# Output of a DFT surrogate for possibly hypothetical materials (not simulated directly)

ML-r2SCAN+U gives BeMnO4 (Cmmm, orthorhombic) a phonon contribution to the Helmholtz free energy (T = 50 K) of 89.0 meV/atom.